formula	symmetry	functional	result
Ca7Ge2Bi2	R-3m	ML-r2SCAN meta-GGA	mean κ_lat at 300 K with no phonon–isotope scattering (r2SCAN phonon BTE) 1.35 W/(m·K)
rhombohedral NaInS2 (10-14)/cubic RbCaF3 (110) heterostructure	-	ML-r2SCAN+rVV10 with HSE06 band edges	VBM of the film relative to the substrate 3.96 eV
Cu2ZnO3	P6_3/m	ML-HSE06 hybrid DFT	predicted electronic band gap 2.86 eV
Y2GaFe6	Pmma	ML-r2SCAN meta-GGA	formation energy per atom -0.09 eV atom⁻¹